compound; space group; theory; result
Sr8PdRh3O16; I-4; ML-r2SCAN, from the Fermi surface; mean free-carrier plasma frequency ω_pl 1.13 eV
VFeAg; P-3m1; ML-r²SCAN; Drude plasma energy ħΩ_p 3.83 eV